Machine-learning estimates, not calculations

formula, functional, remark, W_sep [J/m²]
Pm-3m CsAu(110) on P2/c ScTaO4(110), estimated r²SCAN+rVV10, -, 0.58
Y2BiO2(001)/KZnF3(100) interface, estimated r²SCAN+rVV10, this method failed a lab check: work of separation, 1.63
TmIn3(111)/CuInS2(101) interface, estimated r²SCAN+rVV10, this method failed a lab check: work of separation, 1.24
HfO2(001) (baddeleyite structure)/Pd(001) interface, estimated r²SCAN+rVV10, this method failed a lab check: a work of adhesion's change between two substrates, 1.45
SnO2(110) (rutile structure)/Bi(0001) interface, estimated r²SCAN+rVV10, this method failed a lab check: a work of adhesion's change between two substrates, 0.7
RbAgO(101)/SnNb2O6(100) interface, estimated r²SCAN+rVV10, -, 0.8
PtSi(101)/PdTe2(0001) interface, estimated r²SCAN+rVV10, -, 1.42
ZrRh3(110)/β-Co(111) interface, estimated r²SCAN+rVV10, -, 3.87
TaP(001)/ScAs(100) interface, estimated r²SCAN+rVV10, -, 2.71
Im-3m Cs(110) on R-3 BaSnF6(11-20), estimated r²SCAN+rVV10, this method failed a lab check: work of separation, 0.83
Se(10-10)/B6P(10-11) interface, estimated r²SCAN+rVV10, -, 2.36
CaTiO3(010)/SrWO4(001) interface, estimated r²SCAN+rVV10, -, 1.38
HfC(100)/Ca3SnO(100) interface, estimated r²SCAN+rVV10, this method failed a lab check: work of separation, 1.3
Cu3Ge(100)/Nb2AlC(0001) interface, estimated r²SCAN+rVV10, -, 4.24
KI(100)/TmOI(001) interface, estimated r²SCAN+rVV10, -, 0.17
Im-3m Nb(110) on Fm-3m MgSe(100), estimated r²SCAN+rVV10, this method failed a lab check: work of separation, 1.7